Estimates, from a fitted model

Columns: ML-estimated electron affinity [electron volts]; ML-estimated bandgap [eV]; ML-estimated melting temperature T_m [K]; ML-estimated Vickers hardness [GPa]
RbSc3O3F4 0.54 6.4 1780 5.8
Be₂CdS₃ 2.98 4.0 1577 3.48
CH6NGeI3 3.76 1.6 493 1.13
Ge₅H₁₄ 2.29 6.1 198 1.46
molybdenum dinitride (Cmc2₁) 4.47 1.5 1862 23.5
Ba₁₅Al₂As₁₂ 1.89 1.0 1611 2.50
Zn0.8Sn1.2N2 4.69 1.4 1508 9.8
Cs₂CdGe₃Te₈ 3.73 1.1 816 1.41
GaSiS₃ (P-31m) 4.15 3.0 1038 3.17
rubidium tin trichloride 2.70 3.4 546 0.439
CH₅N₂SnCl₃ 3.41 3.4 450 0.91
CsPtCl₃ 3.76 2.4 724 0.98
SbSeCl 4.11 2.0 664 0.71
CoGeSe3 4.56 1.3 1043 2.66
copper strontium tin selenide (P3₁) 3.82 1.6 1091 1.97
SiH5As2SnBr3 3.28 2.7 422 1.21
SnIH₆Cl₃C 3.25 2.9 349 0.84
Zn2NF (R-3m) 3.95 3.2 1430 5.1
Ag₂GePtSe₄ 4.84 0.9 969 1.66